Predictions of a model fitted to DFT for known or invented materials:

A N substitutional on Se (NSe) in AgCd2GaSe4 in I-42m (in the growth that favours it most) was studied in ML-r2SCAN+rVV10 with HSE06 band edges (remark: further charges may be stable), where its ΔH_f (E_F = E_VBM + E_g/2) equals 3.33 eV.